At the ML-r²SCAN+rVV10 with HSE06 band edges level, orthorhombic BaPdS₂(110) deposited on monoclinic Al₂O₃(100) shows a valence band lineup (BaPdS₂ measured from Al₂O₃) of 3.59 eV.
At the ML-r²SCAN+rVV10 with HSE06 band edges level, rhombohedral KYS₂(10-14) deposited on tetragonal AgLaOS(102) shows a valence band lineup (KYS₂ measured from AgLaOS) of -0.58 eV.
According to ML-r²SCAN+rVV10 with HSE06 band edges, hexagonal CdS(11-20) deposited on orthorhombic SiSe₂(010) has a valence band lineup (CdS measured from SiSe₂) of -0.05 eV.
According to ML-r²SCAN+rVV10 with HSE06 band edges, Cmcm La3TaO7(110) on R-3m YOF(01-12), fit 2 has a valence band lineup (La₃TaO₇ measured from YOF) of 1.36 eV.
At the ML-r²SCAN+rVV10 with HSE06 band edges level, tetragonal CuInS₂(101) deposited on cubic Rb₂TeCl₆(111) shows a valence band lineup (CuInS₂ measured from Rb₂TeCl₆) of 1.67 eV.
At the ML-r²SCAN+rVV10 with HSE06 band edges level, Fm-3m NaH(100) on Pmn21 Ag3PS4(100) shows a valence band lineup (NaH measured from Ag₃PS₄) of -0.33 eV.
According to ML-r²SCAN+rVV10 with HSE06 band edges, cubic KBr(100) deposited on tetragonal BaTiO₃(100) has a valence band lineup (KBr measured from BaTiO₃) of 0.57 eV.
According to ML-r²SCAN+rVV10 with HSE06 band edges, rhombohedral Al₄C₃(0001) deposited on cubic BaO(100) has a valence band lineup (Al₄C₃ measured from BaO) of 1.82 eV.
At the ML-r²SCAN+rVV10 with HSE06 band edges level, cubic ZnSe(110) deposited on cubic BaO(100) shows a valence band lineup (ZnSe measured from BaO) of -0.28 eV.
According to ML-r²SCAN+rVV10 with HSE06 band edges, rock-salt LiF(100) deposited on cubic InP(100), lattice match 2 has a valence band lineup (LiF measured from InP) of -5.31 eV.
At the ML-r²SCAN+rVV10 with HSE06 band edges level, P-3m1 BaMg2Bi2(0001) on R-3m Sb2Te3(0001) shows a valence band lineup (BaMg₂Bi₂ measured from Sb₂Te₃) of 0.88 eV.
At the ML-r²SCAN+rVV10 with HSE06 band edges level, tetragonal InGaAs₂(100) [zincblende (110)] deposited on cubic Y₂Ti₂O₇(110) shows a valence band lineup (InGaAs₂ measured from Y₂Ti₂O₇) of 3.17 eV.
At the ML-r²SCAN+rVV10 with HSE06 band edges level, perovskite KTaO₃(100) deposited on hexagonal WSe₂(0001) shows a valence band lineup (KTaO₃ measured from WSe₂) of -1.19 eV.
According to ML-r²SCAN+rVV10 with HSE06 band edges, β-TeO₃(11-20) deposited on cubic Si(111), lattice match 2 has a valence band lineup (TeO₃ measured from Si) of -2.71 eV.
At the ML-r²SCAN+rVV10 with HSE06 band edges level, trigonal BaMg₂As₂(0001) deposited on orthorhombic RuP₂(101) shows a valence band lineup (BaMg₂As₂ measured from RuP₂) of -0.36 eV.
According to ML-r²SCAN+rVV10 with HSE06 band edges, rhombohedral KErTe₂(10-14) deposited on monoclinic In₂Ge₂O₇(010) (remark: 4f levels left out) has a valence band lineup (KErTe₂ measured from In₂Ge₂O₇) of 3.46 eV.
According to ML-r²SCAN+rVV10 with HSE06 band edges, β-Mg₂Si(111) deposited on orthorhombic PbZrO₃(100) has a valence band lineup (Mg₂Si measured from PbZrO₃) of 2.12 eV.
According to ML-r²SCAN+rVV10 with HSE06 band edges, rhombohedral LaAlO₃(01-12) deposited on trigonal BaZnO₂(01-12) has a valence band lineup (LaAlO₃ measured from BaZnO₂) of 0.20 eV.
According to ML-r²SCAN+rVV10 with HSE06 band edges, Pnnm OsP2(101) on I-42d CuGaS2(110) has a valence band lineup (OsP₂ measured from CuGaS₂) of 0.43 eV.
At the ML-r²SCAN+rVV10 with HSE06 band edges level, P-3m1 MgI2(0001) on P42/mnm MgF2(100), fit 2 shows a valence band lineup (MgI₂ measured from MgF₂) of 4.88 eV.
According to ML-r²SCAN+rVV10 with HSE06 band edges, rhombohedral KLuS₂(0001) deposited on triclinic Bi₄O₇(010) has a valence band lineup (KLuS₂ measured from Bi₄O₇) of 0.52 eV.
According to ML-r²SCAN+rVV10 with HSE06 band edges, rhombohedral LaAlO₃(10-14) deposited on cubic CdS(100) has a valence band lineup (LaAlO₃ measured from CdS) of -1.54 eV.
At the ML-r²SCAN+rVV10 with HSE06 band edges level, orthorhombic Ba₂ZnBi₂(010) deposited on monoclinic MnPS₃(001) shows a valence band lineup (Ba₂ZnBi₂ measured from MnPS₃) of 2.74 eV.
At the ML-r²SCAN+rVV10 with HSE06 band edges level, Fm-3m MgO(100) on C2/c ZnSiO3(100) shows a valence band lineup (MgO measured from ZnSiO₃) of 0.99 eV.
According to ML-r²SCAN+rVV10 with HSE06 band edges, tetragonal Ba₂ZrO₄(110) deposited on cubic CrN(100) has a valence band lineup (Ba₂ZrO₄ measured from CrN) of -2.33 eV.
According to ML-r²SCAN+rVV10 with HSE06 band edges, PbFCl-type LaSF(001) deposited on tetragonal GeO₂(110) has a valence band lineup (LaSF measured from GeO₂) of 1.55 eV.
According to ML-r²SCAN+rVV10 with HSE06 band edges, perovskite YScO₃(001) deposited on TiO₂(112) [I4₁/amd] has a valence band lineup (YScO₃ measured from TiO₂) of 0.21 eV.
At the ML-r²SCAN+rVV10 with HSE06 band edges level, cubic Cs₂TeCl₆(100) deposited on orthorhombic Ag₂O₃(010) shows a valence band lineup (Cs₂TeCl₆ measured from Ag₂O₃) of 0.25 eV.
At the ML-r²SCAN+rVV10 with HSE06 band edges level, Pmc21 ScAlN2(010) [wurtzite (10-10)] on Fm-3m HfO2(111) shows a valence band lineup (ScAlN₂ measured from HfO₂) of 1.76 eV.
According to ML-r²SCAN+rVV10 with HSE06 band edges, monoclinic GeS₂(001) deposited on trigonal Ge₂Sb₂Te₅(0001) has a valence band lineup (GeS₂ measured from Ge₂Sb₂Te₅) of -2.50 eV.
According to ML-r²SCAN+rVV10 with HSE06 band edges, P-3m1 Ge2Sb2Te5(0001) on P-3m1 SnS2(0001), fit 2 has a valence band lineup (Ge₂Sb₂Te₅ measured from SnS₂) of 2.13 eV.
According to ML-r²SCAN+rVV10 with HSE06 band edges, R-3m RbErS2(0001) on P42/mnm SnO2(101) (remark: 4f levels left out) has a valence band lineup (RbErS₂ measured from SnO₂) of 2.84 eV.